Estimates, from a fitted model

For each compound: ML-estimated highest Γ-point phonon frequency [cm⁻¹]; ML-estimated bulk modulus [GPa]; ML-estimated heat of formation [eV/atom]
SrPb2Se3 is 140, 46, -1.09
Rb2MnPbCl10 is 360, 14, -1.37
Nd(IO3)3 is 810, 47, -1.07
Si3K2Se7 is 480, 17, -0.89
Y2TiNiO6 is 710, 170, -3.21
Li15Tl3Fe2O15 is 660, 90, -1.78
K3TmSb2 (P-3m1) is 180, 20, -0.72
ordered K1.5Cs0.5Te5.5Se1.5Hg6 is 190, 26, -0.44
Ir3N4 is 770, 330, 0.23
EuW6 (Pm-3m) is 250, 220, 0.11
FePMoO7 (P-1) is 1200, 63, -2.07
Ca0.98Zn0.02Se is 190, 52, -2.27
NaBr0.19Cl0.81 is 190, 24, -2.08
NaAsH3O4F is 2700, 32, -1.54
KBaAgN is 460, 34, -0.26
La3BO3Sb0.06N1.94 is 1200, 120, -2.77
Gd2(WO4)3 is 950, 73, -2.73
Zn0.99Au0.01 is 160, 68, -0.07
CaO2 is 900, 110, -2.26
Ag4C60 (C2/m) is 1700, 120, 0.21
MgTe4Au is 210, 37, -0.36
Ta2Tl2As7HO24 is 1200, 42, -1.69
Er2VO5 is 790, 140, -3.47
Sm2NiMnS6 is 360, 72, -1.51